Output of a DFT surrogate for possibly hypothetical materials:

When CdF6Rb2Tl2 (space group C2/m, #12) is calculated with ML-r2SCAN+rVV10, the effective mass of holes is 2.5 m0.